Q: What does ML-r²SCAN give for BaAu (Cmcm)?
A: The universal elastic anisotropy index is 0.29.

Task: estimate the ML-r²SCAN result for Nb3W2Co3 (Immm).
Answer: universal elastic anisotropy index 0.41

Q: What does ML-r²SCAN give for Sc2PtIn (P4/mmm)?
A: The universal elastic anisotropy index is 0.84.

Q: What does ML-r²SCAN+U give for NiF3O9 (Ima2, no. 46)?
A: The universal elastic anisotropy index is 2.62.

Task: estimate the ML-r²SCAN result for Pt2YSi (P63/mmc, no. 194).
Answer: universal elastic anisotropy index 0.164

Q: What does ML-r²SCAN give for PdIrTi4Si2 (P-6m2, no. 187)?
A: The universal elastic anisotropy index is 0.97.

Task: estimate the ML-r²SCAN result for ThMg5CuPd2Rh2 (P4/mmm).
Answer: universal elastic anisotropy index 1.16

Q: What does ML-r²SCAN give for IrMg6 (Cmcm, no. 63)?
A: The universal elastic anisotropy index is 0.64.